| compound | symmetry | functional | plasma frequency [eV] |
|---|---|---|---|
| AgS₆Zr₃ | R3̄ | ML-DFT-r2SCAN | 2.22 |